Estimated by a model fitted to DFT

Q: What does ML-predicted r2SCAN+rVV10 give for Cu3Au(110) grown on YbIn(111)?
A: The work of separation W_sep is 2.5 J m⁻².

Q: What does ML-predicted r2SCAN+rVV10 give for PdTe2(0001) grown on DyH2(111)?
A: The work of separation W_sep is 1.5 J m⁻².